crystal & symmetry & theory & result \\
\hline
CdSiNi3SnTe & R-3m & ML-r²SCAN+D4, from the Fermi surface & mean plasma energy ħω_p 4.78 eV \\
Ir3PtGaGe3 & Pm & ML-r²SCAN & plasma frequency ω$_{p}$ 4.31 eV \\
YRuAgSi$_{2}$ & I$\bar{4}$m2 & ML-r²SCAN & plasma frequency ω$_{p}$ 4.12 eV \\
AlCr$_{6}$GaC$_{2}$ & I$\bar{4}$ & ML-r²SCAN & plasma frequency ω$_{p}$ 1.55 eV \\
Mg21Al11InNi2 & P2/m & ML-r²SCAN & plasma frequency ω$_{p}$ 4.24 eV \\
Si$_{4}$Ni$_{3}$Ir$_{8}$Rh$_{3}$ & P$\bar{3}$m1 & ML-r²SCAN & plasma frequency ω$_{p}$ 4.22 eV \\
MgGa$_{2}$Sn$_{2}$Au$_{2}$ & P4$_{2}$/mnm & ML-r²SCAN, from the Fermi surface & mean plasma energy ħω_p 5.81 eV \\
CeTaIn2Ni9Pt & P-1 & ML-r²SCAN & plasma frequency ω$_{p}$ 2.24 eV \\
Y2Ca2Ge3 & C2/m & ML-r²SCAN & plasma frequency ω$_{p}$ 1.93 eV \\
CrNi31 & I4/mmm & ML-r²SCAN & plasma frequency ω$_{p}$ 4.87 eV \\
Dy$_{4}$Cu$_{3}$Sb$_{8}$ & P$\bar{4}$2m & ML-r²SCAN & plasma frequency ω$_{p}$ 4.73 eV \\
Sr5Ga2Si7 & C2/m & ML-r²SCAN & plasma frequency ω$_{p}$ 2.26 eV \\